* Hf2Si on diamond(001): ML-r²SCAN with HSE06 band edges (remark: this method failed a lab check) barrier height ΦBn 3.93 eV